Estimates, from a fitted model

The ML-estimated elastic constant C12 of Sr3O4 takes the value 76 gigapascals.
The ML-estimated band gap of potassium yttrium thallium sulfide (K0.1Y6Tl0.9S8) takes the value 1.45 eV.
The ML-estimated band gap of CaB2S4 takes the value 4.04 eV.
The ML-estimated elastic modulus E of NPt6 takes the value 127 GPa.